All results below come from a machine-learned surrogate that estimates what the named method would give; none is a calculation or measurement. Some random noise has been added.

If ML-predicted r2SCAN+rVV10 is used for W (110) on TiN (110) (rock salt type) with 1.3e15 nitrogen atoms per square centimetre between them (remark: this method has passed no lab check, and failed one on pairs that react), the resulting relaxed work of adhesion is about 2.7 J/m^2.
In the case of Pd (001) deposited over magnesium at 12.6 atoms per nm² on Al2O3 (11-20) (corundum structure) (remark: this method failed a lab check: a work of adhesion's change between two substrates), the interfacial work of separation (both surfaces relaxed, impurity retained by the one that binds it more strongly) from ML-predicted r2SCAN+rVV10 is about 1.8 J/m^2.
The relaxed film-substrate work of separation for TiN (001) deposited over 11.3 atoms/nm² of chlorine on Ni2B (101) (CuAl2 type) (remark: this method has passed no lab check, and failed one on pairs that react), according to ML-predicted r2SCAN+rVV10, is 1.6 J/m^2.
Turning to Nb (110) bonded to ZrO2 (100) (polar orthorhombic hafnia structure) with 13.0 oxygen atoms per square nanometre in between (remark: this method failed a lab check: a work of adhesion's change between two substrates), the ML-predicted r2SCAN+rVV10 work of adhesion (energy per area to part the interface into relaxed surfaces, leaving the impurity where the energy is lower) amounts to 1.5 J/m^2.
The predicted separation energy per unit area (after relaxation, impurity kept on the side that minimizes the energy) for the Cu (001)/Ta-terminated TaB2 (0001) (aluminium diboride type) stack with 13.6 atoms of aluminum per square nanometre between the layers (remark: this method has passed no lab check, and failed one on pairs that react), using ML-predicted r2SCAN+rVV10, is 3.9 J/m^2.
Method: ML-predicted r2SCAN+rVV10; property: relaxed work of separation; structure: an interface holding oxygen at 0.93 monolayer coverage between Au (001) and IrSi (011) (MnP type) (remark: this method has passed no lab check, and failed one on pairs that react); value: 0.60 J/m^2.
For W-terminated WC (0001) (tungsten carbide type) coated with Bi (0001), with 1.4e15 carbon atoms per square centimetre at the boundary (remark: not checked against measurements), the ML-predicted r²SCAN relaxed adhesion energy (work per area to split the interface, minimized over which surface keeps the impurity) is 0.32 J/m^2.
Here the work of separation after relaxation for Ga (010) deposited over 8.2 atoms/nm² of sulfur on Sr-terminated SrVO3 (001) (cubic perovskite type) (remark: not checked against measurements) is given by ML-predicted r²SCAN as about 0.70 J/m^2.
Using ML-predicted r²SCAN, we find that the relaxed work of adhesion for the interface between Co (0001) and In2O3 (01-12) (corundum structure) containing 3.1 atoms of oxygen per square nanometre (remark: not checked against measurements) is about 1.23 J/m^2.
For a layer of Sc (0001) on a substrate of MgAl2O4 (001) (spinel type) with nitrogen at a dose of 7.7e14 cm^-2 sandwiched between them (remark: not checked against measurements), ML-predicted r²SCAN gives the impurity-modified work of separation as 1.37 J/m^2.
Here the relaxed film-substrate work of separation for CuPd (110) on IrO2 (100) (rutile type) with 7.1e14 carbon atoms per square centimetre trapped beneath the film (remark: this method has passed no lab check, and failed one on pairs that react) is given by ML-predicted r2SCAN+rVV10 as 2.1 J/m^2.
ML-predicted r²SCAN relaxed adhesion energy (work per area to split the interface, minimized over which surface keeps the impurity) for CuAu (101) deposited over 8.0 atoms of hydrogen per square nanometre on NaF (001) (rock salt type) (remark: not checked against measurements): 0.1 J/m^2.
The value we adopt for the ML-predicted r2SCAN+rVV10 relaxed separation work of CaF2 (110) (fluorite type) coated with RuAl (110), with aluminum at a dose of 8.4e14 cm^-2 at the boundary (remark: this method failed a lab check: a work of adhesion's change between two substrates) is about 0.8 J/m^2.
